Task: estimate the ML-r2SCAN+rVV10 result for Re12H11C4ClO2 [P-1].
Answer: m_h* 6.4 m0

Q: What does ML-r2SCAN+rVV10 give for C14H8N6O2 [P21/c]?
A: The m_h* is 5.4 m0.

Q: What does ML-r²SCAN give for Y5O10Te2Cl3 [C2/m, #12]?
A: The m_h* is 3.9 m0.

Q: What does ML-r2SCAN+rVV10 give for AuSr2N [R-3m, #166]?
A: The m_h* is 4.8 m0.